Estimates for ideal, clean interfaces

| Compound | Method | Remark | Result |
|---|---|---|---|
| W2C(010) on top of FePd(001) | ML-r²SCAN+rVV10 | - | work of separation (WoS) 5.14 J/m2 |
| Cu2CdSiTe4(001) on top of Cu2ZnSiTe4(001) | ML-r²SCAN+rVV10 | - | work of separation (WoS) 0.63 J/m2 |
| InGaP2(001) [zincblende (100)] on top of ZnGa2O4(100) | ML-r²SCAN+rVV10 | - | work of separation (WoS) 1.89 J/m2 |
| PtIn2(110) on top of NbP(001) | ML-r²SCAN+rVV10 | - | work of separation (WoS) 3.08 J/m2 |
| P63/mmc TiSe(10-10) on Pmn21 Te2SO7(110) | ML-r²SCAN+rVV10 | this method failed a lab check: work of separation | work of separation (WoS) 0.66 J/m2 |
| Ag2F(10-10) on top of RuP2(101) | ML-r²SCAN+rVV10 | this method failed a lab check: work of separation | work of separation (WoS) 1.79 J/m2 |
| LaZn(111) on top of Li2AgSb(110) | ML-r²SCAN+rVV10 | this method failed a lab check: work of separation | work of separation (WoS) 1.43 J/m2 |
| P63/mmc Tm(10-10) on Cmcm Hf3AlN(010) | ML-r²SCAN+rVV10 | - | work of separation (WoS) 3.2 J/m2 |
| Zr(10-11) on top of VN(100) | ML-r²SCAN+rVV10 | - | work of separation (WoS) 3.46 J/m2 |
| Ni3C(11-23) on top of Re(10-10) | ML-r²SCAN+rVV10 | - | work of separation (WoS) 4.83 J/m2 |
| Fm-3m LaSe(100) on Cmce LaOS(110) | ML-r²SCAN+rVV10 | this method failed a lab check: work of separation | work of separation (WoS) 1.56 J/m2 |
| Pd3B(001) on top of Cu2GeS3(010) | ML-r²SCAN+rVV10 | this method failed a lab check: work of separation | work of separation (WoS) 1.71 J/m2 |
| Ag(110) on top of TbMg(100) | ML-r²SCAN+rVV10 | - | work of separation (WoS) 2.38 J/m2 |
| Fm-3m ZrC(100) on P6/mmm YbSi2(11-20) | ML-r²SCAN+rVV10 | - | work of separation (WoS) 1.69 J/m2 |
| P63/mmc Ti(10-11) on I4/mmm Hf3Te2(001) | ML-r²SCAN+rVV10 | - | work of separation (WoS) 1.93 J/m2 |
| Re(0001) on top of BaSe3(100) | ML-r²SCAN+rVV10 | this method failed a lab check: work of separation | work of separation (WoS) 3.01 J/m2 |
| PdGe(101) on top of Ba2ZrS4(001) | ML-r²SCAN+rVV10 | this method failed a lab check: work of separation | work of separation (WoS) 0.91 J/m2 |
| Pt(110) on top of ZrGe2(021) | ML-r²SCAN+rVV10 | - | work of separation (WoS) 4.11 J/m2 |
| R-3m RbTmO2(0001) on R-3m Al4C3(0001) | ML-r²SCAN+rVV10 | - | work of separation (WoS) 0.35 J/m2 |
| AlB2(0001) on top of AlN(0001)B | ML-r²SCAN+rVV10 | this method failed a lab check: work of separation | work of separation (WoS) 3.24 J/m2 |
| InTe(111) on top of SrMoO4(112) | ML-r²SCAN+rVV10 | this method failed a lab check: work of separation | work of separation (WoS) 0.46 J/m2 |
| ScTaO4(110) on top of Sr3SiO(100) | ML-r²SCAN+rVV10 | - | work of separation (WoS) 1.31 J/m2 |
| Pt3Si(10-1) on top of ScPt3(100) | ML-r²SCAN+rVV10 | - | work of separation (WoS) 3.58 J/m2 |
| Fm-3m Pb(100) on Fm-3m InTe(100) | ML-r²SCAN+rVV10 | - | work of separation (WoS) 0.64 J/m2 |
| TaTe4(100) on top of SrTiO3(110) | ML-r²SCAN+rVV10 | this method failed a lab check: work of separation | work of separation (WoS) 0.33 J/m2 |
| Sr2NI(10-14) on top of tetragonal PbTiO3(210) | ML-r²SCAN+rVV10 | - | work of separation (WoS) 2.19 J/m2 |
| Pt2Ge(11-21) on top of Ti(0001) | ML-r²SCAN+rVV10 | - | work of separation (WoS) 5.08 J/m2 |
| Pm-3m NbRh3(100) on P-1 CaGe2O5(010) | ML-r²SCAN+rVV10 | this method failed a lab check: work of separation | work of separation (WoS) 2.09 J/m2 |
| PdCoO2(0001) on top of V6Si5(110) | ML-r²SCAN+rVV10 | - | work of separation (WoS) 5.14 J/m2 |
| V3Sn(111) on top of PtTe(0001) | ML-r²SCAN+rVV10 | - | work of separation (WoS) 2.45 J/m2 |
| Be(0001) on a HfC(001) substrate | ML-r²SCAN+rVV10 | this method has passed no lab check, and failed one on pairs that react | interfacial cleavage energy 2.14 J/m2 |
| β-Co(111) on top of SrF2(111) | ML-r²SCAN+rVV10 | this method failed a lab check: work of separation | work of separation (WoS) 0.45 J/m2 |